Output of a DFT surrogate for materials that may not exist (not first-principles results)

Ga₂Ti₂O₇ [C2/m, monoclinic], C_O defect; ML-r2SCAN with HSE06 band edges (remark: further charges may be stable); ε(+1/0) − E_v: 3.11 eV